Machine-learning estimates, not calculations

| compound | method | remark | result |
|---|---|---|---|
| HfSi2(101)/Ta(110) interface | surrogate r²SCAN+rVV10 | this method has passed no lab check, and failed one on pairs that react | reversible work per unit area to separate the interface into two free surfaces 4.1 J/m^2 |
| Hf5Te4(110)/NaCl(100) | surrogate r²SCAN+rVV10 | this method failed a lab check: work of separation | work per unit area to separate the interface into two free surfaces 0.4 J/m^2 |